crystal, functional, remark, effective metal work function [eV]
AuTc on amorphous ZrO2, ML-r²SCAN, a learned potential made the glass; this method failed a lab check, 4.52
film of Os₃Hf on a-ZrO₂, ML-r²SCAN, a learned potential made the glass; this method failed a lab check, 4.13